Output of a DFT surrogate for possibly hypothetical materials (not calculations).

CF3 (space group P-1), (001) surface
functional: ML-r2SCAN+rVV10
E_vac − E_VBM: 9.33 eV

BaLuAlO4 (space group Pnma), (100) surface
functional: ML-DFT (r2SCAN)
E_vac − E_VBM: 3.66 eV

BaRh(SO4)2(101) (space group P2_1, #4)
functional: ML-DFT (r2SCAN)
E_vac − E_VBM: 5.65 eV

C8H14N4OS(100) (space group P-1, #2)
functional: ML-r2SCAN+rVV10
E_vac − E_VBM: 5.27 eV

BaLaMgAsO6 (space group F-43m), (331) surface
functional: ML-r2SCAN+rVV10
E_vac − E_VBM: 5.30 eV

ZnAl2S4(100) (space group I-4, #82)
functional: ML-r2SCAN+rVV10
E_vac − E_VBM: 6.62 eV

K2CuBr3 (space group Pnma), (100) surface
functional: ML-r2SCAN+rVV10
E_vac − E_VBM: 4.12 eV

apatite-type Cd5(PO4)3Cl(10-10)
functional: ML-DFT (r2SCAN)
E_vac − E_VBM: 7.15 eV

Ca2InSbO6 (space group P21/c), (11-3) surface
functional: ML-DFT (r2SCAN)
E_vac − E_VBM: 6.17 eV

Cd9Y2O12(01-12) (space group R-3m, #166)
functional: ML-DFT (r2SCAN)
E_vac − E_VBM: 5.15 eV

V3W3O16(10-1) (space group C2/c, #15)
functional: ML-r2SCAN+U
E_vac − E_VBM: 7.16 eV

Ba2ZrTe4(10-1) (space group P2_1/m, #11)
functional: ML-DFT (r2SCAN)
E_vac − E_VBM: 4.42 eV

LaBi2O4I(001) (space group P4/mmm, #123)
functional: ML-DFT (r2SCAN)
E_vac − E_VBM: 6.81 eV

Li2V6PbO17 (space group C2/c), (111) surface
functional: ML-DFT (r2SCAN)
E_vac − E_VBM: 7.69 eV

Nd2AlTiO5N(20-1) (space group P2_1/m, #11)
functional: ML-r2SCAN+rVV10
remark: 4f levels left out
E_vac − E_VBM: 5.46 eV

stannite-type Ag2ZnSnS4(103)
functional: ML-DFT (r2SCAN)
E_vac − E_VBM: 5.83 eV

Sr2SnO2S2(112) (space group I4/mmm, #139)
functional: ML-r2SCAN+rVV10
E_vac − E_VBM: 4.77 eV

La2W3O12(100) (space group P-42_1m, #113)
functional: ML-DFT (r2SCAN)
E_vac − E_VBM: 7.94 eV

TiNbO3N (space group P1), (001) surface
functional: ML-DFT (r2SCAN)
E_vac − E_VBM: 7.01 eV

Rb3ZnBr5(30-1) (space group P2, #3)
functional: ML-r2SCAN+rVV10
E_vac − E_VBM: 6.01 eV

MoO3 (space group Pmc21), (210) surface
functional: ML-DFT (r2SCAN)
E_vac − E_VBM: 8.50 eV

MgPtCl4 (space group I4/m), (001) surface
functional: ML-r2SCAN+rVV10
E_vac − E_VBM: 6.75 eV

MgMn2(BO3)2(10-11) (space group R3, #146)
functional: ML-r2SCAN+U
E_vac − E_VBM: 5.15 eV

K2SnSe3(401) (space group C2/m, #12)
functional: ML-r2SCAN+rVV10
E_vac − E_VBM: 4.95 eV

CuCrO4 (space group P21/c), (010) surface
functional: ML-r2SCAN+rVV10
E_vac − E_VBM: 7.80 eV

CaSc2Se4(131) (space group Cmcm, #63)
functional: ML-DFT (r2SCAN)
E_vac − E_VBM: 5.56 eV

Mg3La3N5(001) (space group P2/m, #10)
functional: ML-DFT (r2SCAN)
E_vac − E_VBM: 3.01 eV

PtO2(0001) (space group P-3m1, #164)
functional: ML-r2SCAN+rVV10
E_vac − E_VBM: 7.40 eV

Ti3GeO8(101) (space group C222, #21)
functional: ML-r2SCAN+U
E_vac − E_VBM: 7.43 eV

CuBS2(11-1) (space group Cc, #9)
functional: ML-r2SCAN+rVV10
E_vac − E_VBM: 5.33 eV

LiHWO4(010) (space group Pc, #7)
functional: ML-r2SCAN+D4
E_vac − E_VBM: 7.78 eV

Zn2InSi2N5 (space group C2), (101) surface
functional: ML-DFT (r2SCAN)
E_vac − E_VBM: 5.40 eV